Estimated by a model fitted to DFT

| Formula | Symmetry | Case | Method | Result |
|---|---|---|---|---|
| hexagonal GaN | - | Cu$_{\mathrm{i}}$-C$_{\mathrm{Ga}}$ | estimated hybrid DFT (HSE06) | binding energy ((C$_{\mathrm{Ga}}$–Cu$_{\mathrm{i}}$) (q = +3) formed from C$_{\mathrm{Ga}}$ (q = +1) + Cu$_{\mathrm{i}}$ (q = +2), positive = bound) 0.42 eV |
| wurtzite ZnO | - | Mn$_{\mathrm{i}}$-Ta$_{\mathrm{Zn}}$ | estimated hybrid DFT (HSE06) | binding energy ((Ta$_{\mathrm{Zn}}$–Mn$_{\mathrm{i}}$) (q = +1) formed from Ta$_{\mathrm{Zn}}$ (q = +1) + Mn$_{\mathrm{i}}$ (q = 0), positive = bound) 0.53 eV |
| rhombohedral perovskite AlLaO$_{3}$ | - | Sn$_{\mathrm{La}}$-Ge$_{\mathrm{La}}$ | ML-predicted hybrid DFT (HSE06) | binding energy ((Ge$_{\mathrm{La}}$–Sn$_{\mathrm{La}}$) (q = -2) formed from Ge$_{\mathrm{La}}$ (q = -1) + Sn$_{\mathrm{La}}$ (q = -1), positive = bound) 0.32 eV |
| 4H-SiC | P63mc | Cl on C's site next to Zr on C's site | ML-predicted hybrid DFT (HSE06) | binding energy ((Cl$_{\mathrm{C}}$–Zr$_{\mathrm{C}}$) (q = -1) formed from Cl$_{\mathrm{C}}$ (q = -1) + Zr$_{\mathrm{C}}$ (q = 0), positive = bound) 0.59 eV |
| hexagonal BN | - | O$_{\mathrm{N}}$-Al$_{\mathrm{B}}$ | ML-estimated hybrid DFT (HSE06) | binding energy (neutral defects, positive = bound) 2.38 eV |
| polar orthorhombic HfO$_{2}$ | #29 | Ni$_{\mathrm{Hf}}$-Al$_{\mathrm{Hf}}$ | surrogate hybrid DFT (HSE06) | binding energy (neutral defects, positive = bound) 0.95 eV |
| cubic Sc2O3 | Ia-3 | W on Sc's site next to interstitial H | ML-estimated hybrid DFT (HSE06) | binding energy ((W$_{\mathrm{Sc}}$–H$_{\mathrm{i}}$) (q = -1) formed from W$_{\mathrm{Sc}}$ (q = 0) + H$_{\mathrm{i}}$ (q = -1), positive = bound) 0.59 eV |
| hafnium zirconium oxide HfZrO$_{4}$ | #7 | Sc$_{\mathrm{Hf}}$-S$_{\mathrm{O}}$, an ordered alloy | ML-estimated hybrid DFT (HSE06) | binding energy ((S$_{\mathrm{O}}$–Sc$_{\mathrm{Hf}}$) (q = -1) formed from S$_{\mathrm{O}}$ (q = 0) + Sc$_{\mathrm{Hf}}$ (q = -1), positive = bound) 0.22 eV |
| CuAu-I ordered GaInAs$_{2}$ | #115 | Nb$_{\mathrm{In}}$-Be$_{\mathrm{Ga}}$, an ordered alloy | ML-predicted hybrid DFT (HSE06) | binding energy ((Be$_{\mathrm{Ga}}$–Nb$_{\mathrm{In}}$) (q = +1) formed from Be$_{\mathrm{Ga}}$ (q = -1) + Nb$_{\mathrm{In}}$ (q = +2), positive = bound) 0.48 eV |
| diamond cubic Si | #227 | F$_{\mathrm{i}}$-F$_{\mathrm{Si}}$ | ML-hybrid DFT (HSE06) | binding energy (neutral defects, positive = bound) 3.1 eV |
| hexagonal La$_{2}$O$_{3}$ | #164 | Hf$_{\mathrm{La}}$-B$_{\mathrm{La}}$ | surrogate hybrid DFT (HSE06) | binding energy ((B$_{\mathrm{La}}$–Hf$_{\mathrm{La}}$) (q = +3) formed from B$_{\mathrm{La}}$ (q = +2) + Hf$_{\mathrm{La}}$ (q = +1), positive = bound) 0.37 eV |
| wurtzite AlN | - | Na$_{\mathrm{i}}$-Mn$_{\mathrm{Al}}$ | ML-predicted hybrid DFT (HSE06) | binding energy ((Mn$_{\mathrm{Al}}$–Na$_{\mathrm{i}}$) (q = +1) formed from Mn$_{\mathrm{Al}}$ (q = 0) + Na$_{\mathrm{i}}$ (q = +1), positive = bound) 0.29 eV |
| 2H-WSe$_{2}$ | - | Ti$_{\mathrm{W}}$-Ga$_{\mathrm{W}}$ | estimated hybrid DFT (HSE06) | binding energy (E$_{F}$ at the VBM, positive = bound) 0.47 eV |
| quartz (SiO$_{2}$) | #154 | V$_{\mathrm{Si}}$-Zn$_{\mathrm{Si}}$ | ML-estimated hybrid DFT (HSE06) | binding energy ((Zn$_{\mathrm{Si}}$–V$_{\mathrm{Si}}$) (q = 0) formed from Zn$_{\mathrm{Si}}$ (q = 0) + V$_{\mathrm{Si}}$ (q = 0), positive = bound) 2.68 eV |
| corundum (Al$_{2}$O$_{3}$) | - | V$_{\mathrm{Al}}$-Sc$_{\mathrm{Al}}$ | estimated hybrid DFT (HSE06) | binding energy ((Sc$_{\mathrm{Al}}$–V$_{\mathrm{Al}}$) (q = +2) formed from Sc$_{\mathrm{Al}}$ (q = 0) + V$_{\mathrm{Al}}$ (q = +2), positive = bound) 0.32 eV |
| cuprite Cu$_{2}$O | - | Sc$_{\mathrm{Cu}}$-Na$_{\mathrm{Cu}}$ | estimated hybrid DFT (HSE06) | binding energy (E$_{F}$ at the VBM, positive = bound) 0.25 eV |
| C | #227 | Cu$_{\mathrm{i}}$-Se$_{\mathrm{C}}$ | ML-hybrid DFT (HSE06) | binding energy ((Se$_{\mathrm{C}}$–Cu$_{\mathrm{i}}$) (q = -1) formed from Se$_{\mathrm{C}}$ (q = 0) + Cu$_{\mathrm{i}}$ (q = -1), positive = bound) 1.74 eV |
| bromellite (BeO) | - | P$_{\mathrm{Be}}$-Ca$_{\mathrm{Be}}$ | estimated hybrid DFT (HSE06) | binding energy (neutral defects, positive = bound) 0.51 eV |
| beta-Ga$_{2}$O$_{3}$ | - | Li$_{\mathrm{i}}$-Hf$_{\mathrm{Ga}}$ | estimated hybrid DFT (HSE06) | binding energy (neutral defects, positive = bound) -0.39 eV |
| diamond-cubic Ge | Fd-3m | N on Ge's site next to interstitial Li | estimated hybrid DFT (HSE06) | binding energy (E$_{F}$ at the VBM, positive = bound) 0.3 eV |
| cubic InP | #216 | N$_{\mathrm{i}}$-S$_{\mathrm{P}}$ | estimated hybrid DFT (HSE06) | binding energy (neutral defects, positive = bound) 1.1 eV |
| cubic GaAs | - | In$_{\mathrm{Ga}}$-F$_{\mathrm{As}}$ | ML-predicted hybrid DFT (HSE06) | binding energy (neutral defects, positive = bound) 0.62 eV |
| zinc-blende SiGe | - | O$_{\mathrm{Si}}$-N$_{\mathrm{Ge}}$, an ordered alloy | ML-predicted hybrid DFT (HSE06) | binding energy ((N$_{\mathrm{Ge}}$–O$_{\mathrm{Si}}$) (q = 0) formed from N$_{\mathrm{Ge}}$ (q = 0) + O$_{\mathrm{Si}}$ (q = 0), positive = bound) 1.84 eV |
| HfSiO4 | I41/amd | As on O's site next to Lu on Si's site | surrogate hybrid DFT (HSE06) | binding energy (E$_{F}$ at midgap, positive = bound) -0.08 eV |